{"compound": "tetragonal B2Co5GaV2", "space_group": "P4/mbm", "method": "ML-r2SCAN meta-GGA", "lowest plasma frequency [eV]": 1.75}
{"compound": "tetragonal GdGe2Mo2", "space_group": "I4/mmm", "method": "ML-r2SCAN meta-GGA", "lowest plasma frequency [eV]": 3.20}
{"compound": "ScGa2Mn", "space_group": "I4/mmm", "method": "ML-r2SCAN meta-GGA", "lowest plasma frequency [eV]": 2.86}
{"compound": "tetragonal MoZn3Zr4", "space_group": "P4/mmm", "method": "ML-r2SCAN meta-GGA", "lowest plasma frequency [eV]": 2.33}